Compound, Symmetry, System, Functional, Result
Ca1 K2 S4 Th1, P2/m, -, ML-r²SCAN+rVV10 and r²SCAN, Fröhlich coupling constant α for electrons 2.32
H8 K2 Mg3, C2/m, -, ML-r²SCAN, average volume per atom 13.8 Å^3/atom
Cu1 Na2 Se4 V1, Fddd, point defect Vac_Cu⁰, ML-r²SCAN, change in net magnetic moment per vacancy -0.002 μ_B
Au1 Sn1 Sr1 Y1, F-43m, -, ML-r²SCAN, unscreened free-carrier plasma energy ħω_p 2.53 eV
In1 Sb1 Se3 Y1, P312, -, ML-r²SCAN+rVV10, net spin moment 0.000 μB per atom
As4 Nb1 Ni3 S12 Se2, P3, -, ML-r²SCAN, r2SCAN band gap without spin-orbit coupling 0.34 eV
SrZn5Co3Sn2Mo3Ir3, P63mc, -, ML-r²SCAN, reflectivity at 633 nm 56.8 %
Co3 Cu1 Ge4 In6 Na1, Cmc21, -, ML-r²SCAN, maximum local moment m_max 0.59 μ_B
Ba1 Sn2 W1 Zn1, P63/mcm, -, ML-r²SCAN, bulk modulus 67 GPa
P1 Rh2 Sr1, Pmmn, -, ML-r²SCAN, interband part of Im ε(ω) at a photon energy of 1 eV 21.3
Cu1 Hf1 O5 Te1(100) slab, C2/c, -, ML-r²SCAN+U, estimated surface band gap 0.78 eV
Co7 Cu4 O7 Th8, P42/m, -, ML-r²SCAN, E_coh 6.17 eV per atom